Surrogate-model predictions

## Fm-3m Ir(111) on P63mc GaN(10-10)
surrogate r2SCAN+rVV10 results
remark: this method failed a lab check: work of separation
W_sep: 2.58 J/m2

## HfS₂(0001)/MgF₂(110)
surrogate r2SCAN+rVV10 results
W_sep: 0.24 J/m2

## I4/mmm MoSi2(110) on P6/mmm HfB2(10-11)
surrogate r2SCAN+rVV10 results
W_sep: 3.79 J/m2

## Mo₅Si₃(100)/IrF₃(101̄1)
surrogate r2SCAN+rVV10 results
remark: this method failed a lab check: work of separation
W_sep: 3.55 J/m2

## Be(0001) coating on SnO₂(100)
surrogate r2SCAN+rVV10 results
remark: this method failed a lab check: a work of adhesion's change between two substrates
W_sep: 3.05 J/m2

## InVO₄(010)/Mg₃Sb₂(101̄1)
surrogate r2SCAN+rVV10 results
W_sep: 0.92 J/m2

## Nb(110)/Ag₂BaGeS₄(110)
surrogate r2SCAN+rVV10 results
remark: this method failed a lab check: work of separation
W_sep: 2.26 J/m2

## NbAu₂(112̄0)/SrCaSn(001)
surrogate r2SCAN+rVV10 results
remark: this method failed a lab check: work of separation
W_sep: 1.99 J/m2

## Pd₄Se(100)/CoGe₂(201)
surrogate r2SCAN+rVV10 results
W_sep: 3.29 J/m2

## P63/mcm Hf5Si3(0001) on Pnma Pt3Ge2(101)
surrogate r2SCAN+rVV10 results
W_sep: 4.18 J/m2

## LaB₆(111)/BaAg₅(0001)
surrogate r2SCAN+rVV10 results
W_sep: 1.57 J/m2

## TiSi₂(010) (Fddd)/hexagonal GaN(101̄0)
surrogate r2SCAN+rVV10 results
remark: this method failed a lab check: work of separation
W_sep: 1.91 J/m2

## Fm-3m Ag(110) on P42/mnm TiO2(110)
surrogate r2SCAN+rVV10 results
remark: this method failed a lab check: work of separation
W_sep: 0.81 J/m2

## CoAl(110) coating on β-silicon nitride-type Si₃N₄(0001)
surrogate r2SCAN+rVV10 results
remark: this method failed its lab check
W_sep: 2.27 J/m2

## MoSi₂(001)/CoSi₂(111)
surrogate r2SCAN+rVV10 results
W_sep: 3.08 J/m2

## TiSi₂(010) (Cmcm)/PaAs(100)
surrogate r2SCAN+rVV10 results
W_sep: 2.34 J/m2